Estimated by a model fitted to DFT

Formula & Symmetry & System & Functional & Remark & Result \\
\hline
HfO2 & Pca21 & N on O's site next to Sn on Hf's site & ML-predicted DFT-HSE06 & shallow levels aren't counted & E(+1/-1) - E_VBM 1.9 eV \\
4H-SiC & No. 186 & aluminum replacing carbon complexed with chlorine replacing carbon & surrogate DFT-HSE06 & shallow levels aren't counted & E_CBM - E(+3/+2) 2.96 eV \\